Approximate values from a learned model for possibly hypothetical materials

Formula; Functional; φBn [eV]
Pt(001) on CuAlO2(01−12) (delafossite structure); ML-r2SCAN+rVV10 with HSE06 band edges; 2.2